These calculated values have been blurred a little, so none is exact

[approximate r²SCAN] TaN in P-6m2, B migration by the interstitial mechanism, WC-type: migration barrier (within the (0 0 1) plane) = 0.48 eV
[approximate HSE06] Al2O3 in C2/m, N migration by the vacancy mechanism, θ-phase, on O's site, paired with a vacancy of O, charge +1: migration barrier (along [0 1 0]) = 2.91 eV